formula, space group, functional, Debye sound velocity vD [km/s]
monoclinic MoW2Fe2O12, C2/c, ML-r2SCAN+U, 2.62
orthorhombic fluorine, Cmmm, ML-r2SCAN+rVV10, 2.12
rhombohedral In6AgLa2Si4, R-3m, ML-DFT (r2SCAN), 2.41
Sr5Zn12RuN2, C2/m, ML-DFT (r2SCAN), 2.32
monoclinic Ni10Cu4Sb2TeSe6, P2/c, ML-DFT (r2SCAN), 2.15
rhombohedral Ga6InMg12, R-3, ML-DFT (r2SCAN), 2.49
trigonal SnGeC, P-3m1, ML-DFT (r2SCAN), 3.32
monoclinic Zn2IrMg8, C2/m, ML-DFT (r2SCAN), 2.94
Sr7YGa6B2, I4, ML-DFT (r2SCAN), 2.52
monoclinic WCoYLiO6, P21, ML-r2SCAN+U, 3.49
tetragonal AlNb5Sb2, P-4m2, ML-DFT (r2SCAN), 3.40
SrLa3Se4, Cmmm, ML-r2SCAN+rVV10, 2.73
orthorhombic NiCo2In2Mn4TiN4, Imm2, ML-DFT (r2SCAN), 3.60
monoclinic NiCa2Si2, C2/m, ML-DFT (r2SCAN), 3.75
hexagonal PtNbSb, P-62m, ML-DFT (r2SCAN), 2.06
tetragonal Ga3Ni4Sc2Ge, P-4m2, ML-DFT (r2SCAN), 2.86